RuSrBa₂ (Aea2)
functional: ML-r²SCAN
estimated Eg: 0.00 eV

Al4Ga8FePd2Rh15 (P4/mmm)
functional: ML-r²SCAN
estimated Eg: 0.00 eV

SnZnAl₂N (P3̄m1)
functional: ML-PBEsol
estimated Eg: 0.00 eV

Zn3Au (P21/m)
functional: ML-PBEsol
estimated Eg: 0.00 eV

InAlCa₃Sb₂As₂ (P4/mmm)
functional: ML-r²SCAN+rVV10
estimated Eg: 0.00 eV

Ru₂Co₄V₉Al₆ (Cmmm)
functional: ML-r²SCAN
estimated Eg: 0.00 eV

PrTi₂Ge₈Mo₂Os (Pm)
functional: ML-r²SCAN
remark: 4f levels left out
estimated Eg: 0.00 eV

Pt₂Pd₄Sn₉Co₂Zr₂ (Cmmm)
functional: ML-optB86b-vdW
estimated Eg: 0.00 eV